Estimated by a model fitted to DFT

Compound	Theory	Remark	Work per unit area to separate the interface into two free surfaces [J/m²]
Im-3m W(110) on I-42d CuBSe2(101)	estimated r2SCAN+rVV10	this method failed a lab check: work of separation	2.64
Pm-3m HfRu (100) deposited on I41/a CaZnF4 (001)	estimated r2SCAN+rVV10	this method failed a lab check: work of separation	2.47
R-3c Ni3C(01-12) on Pm-3m ScAl3(111)	estimated r2SCAN+rVV10	-	4.09
P63/mmc AuSn (0001) deposited on Pm-3m TbMg (100)	estimated r2SCAN+rVV10	-	3.3